Estimates, from a fitted model

Columns: ML-estimated point of fusion [K]; ML-estimated average atomic volume [Å³]
AsSnSe3, 774 26.2
VGa3, 1230 15.07
Rb2TiI6, 762 40.8
CsC, 853 34.1
zirconium monogermanide (ZrGe) (Fm-3m, no. 225), 2308 18.83
SrGa2ZrS6, 1373 22.7
H9GaC3, 293 10.19
Ge3Ag1.4Cu5.6 (P63/mmc), 866 14.08